| Crystal | Space group | Theory | Average longitudinal optical (LO) phonon energy [meV] |
|---|---|---|---|
| ScBiTe3 | P21/m | ML-r2SCAN+rVV10 and r2SCAN | 19.1 |
| BaAl4SbF21 | P42/mmc | ML-r2SCAN meta-GGA | 48.2 |
| BeSiN2 | Pna21 | ML-r2SCAN meta-GGA | 124.3 |
| Sr2Sc2SbRhO9 | Fm-3m | ML-r2SCAN meta-GGA | 59.3 |
| CaTi(FeO3)2 | R-3 | ML-r2SCAN meta-GGA | 75.3 |
| K2HgF5 | C2/c | ML-r2SCAN meta-GGA | 31.3 |
| Ba3Sc2S6 | I4/mmm | ML-r2SCAN+rVV10 and r2SCAN | 31.2 |
| NaAc2NbO6 | P21/c | ML-r2SCAN meta-GGA | 61.9 |
| Ba3Si6O12N2 | P-3 | ML-r2SCAN meta-GGA | 46.9 |
| TlScSe2 | R-3m | ML-r2SCAN+rVV10 and r2SCAN | 23.7 |
| NaLiMg2H6 | R-3m | ML-r2SCAN meta-GGA | 106.6 |
| Cs2LiVO4 | P21/m | ML-r2SCAN meta-GGA | 31.2 |
| MnPTe | P213 | ML-r2SCAN meta-GGA | 29.3 |
| Mg5S4O6 | R-3m | ML-r2SCAN+U+rVV10 and r2SCAN+U | 62.6 |
| CaMg2In2N4 | Cm | ML-r2SCAN meta-GGA | 60.4 |
| RbBaBr3F2 | P-1 | ML-r2SCAN+rVV10 and r2SCAN | 23.8 |
| Na2AlBO4 | I-4 | ML-r2SCAN meta-GGA | 74.3 |
| LaLu3O6 | C2 | ML-r2SCAN meta-GGA | 66.6 |
| MgGd2S4 | Pnma | ML-r2SCAN meta-GGA | 37.6 |
| ordered Ba0.6Ca0.4Mg2Sc2N4 | Cm | ML-r2SCAN meta-GGA | 61.7 |
| Pr5As2O10Cl | C2/m | ML-r2SCAN meta-GGA | 44.0 |
| ordered Mg0.25Hg0.5Cd0.25Se | R3 | ML-r2SCAN+rVV10 and r2SCAN | 17.0 |
| KLi6IrO6 | R-3m | ML-r2SCAN meta-GGA | 62.1 |
| Sr2CaTe3 | P-3m1 | ML-r2SCAN+rVV10 and r2SCAN | 23.0 |